Surrogate-model predictions

* orthorhombic Si2N2O, N replacing an O atom paired with S on the O site: ML-estimated HSE06 equilibrium binding energy at the conduction band's bottom -0.56 eV
* α-quartz SiO2, B_Si-C_i complex: estimated HSE06 binding energy (positive if they attract) (B_Si(-1) + C_i(+1) → B_Si–C_i(0)) 2.82 eV
* monoclinic HfO2 in P21/c, first-neighbour pair formed by one Be atom in an interstitial position and a single Ta atom replacing Hf: ML-HSE06 binding energy of the +1 complex 0.37 eV
* fluorite CaF2, Li at a site normally held by Ca immediately neighbouring P at a site normally held by F: estimated HSE06 binding energy evaluated at mid-gap 1.03 eV
* 3C-SiC, substitutional Ga on the Si site paired with the Be_Si substitutional defect at nearest-neighbour distance: surrogate HSE06 binding energy evaluated at the valence band's top 0.24 eV
* wurtzite GaN in P63mc, complex of Ti at a site normally held by Ga and one S atom in place of a host N atom at nearest-neighbour separation: ML-estimated HSE06 charge-neutral pair binding energy 0.29 eV
* alpha-Al2O3 in R-3c, Cu atom at an interstitial site beside Mn in place of one Al atom: ML-predicted HSE06 binding energy (positive if they attract) (Fermi level at mid-gap) 0.99 eV
* hexagonal BN, complex of the Sr-on-B substitution and Si on the B sublattice at nearest-neighbour separation: estimated HSE06 binding energy (attraction positive) for Si_B(+1) + Sr_B(0) → Si_B–Sr_B(+1) 0.96 eV